formula & space group & functional & remark & result \\
\hline
amorphous SiBN:H (36 at.% Si, 39 at.% B, 9 at.% N and 16 at.% H, ρ = 1.614 g/cm³) & - & ML-r²SCAN+rVV10 & a learned potential made the glass & Young's modulus 63 GPa \\
amorphous Ge$_{31.1}$La$_{4.9}$Ti$_{1.9}$O$_{39.1}$N$_{22.9}$ & - & an ML model of a learned potential & - & density 4.42 g/cm³ \\
amorphous Zr78Ga22 oxide & - & ML-r²SCAN+rVV10 & a learned potential made the glass & density 5.44 g/cm³ \\
FeSi(001) surface & Pnma & ML-DFT (PBEsol) & - & work function 4.60 eV \\
P63mc CdS(11-20) on I4/mmm Ba2SnO4(001) & - & ML-r²SCAN+rVV10 with HSE06 band edges & - & valence offset (film less substrate) 0.76 eV \\
amorphous As91Ti9 oxynitride with 26% N & - & ML-hybrid DFT (HSE06) & a learned potential made the glass & estimated gap with tail states 3.04 eV \\
RbKPtSe$_{2}$ & Imm2 & ML-r²SCAN+rVV10 & - & hole mass 1.29 m_e \\
BaMoO$_{4}$(001) surface & I4$_{1}$/a & ML-RPBE & - & adsorption energy of H by RPBE 1.05 eV \\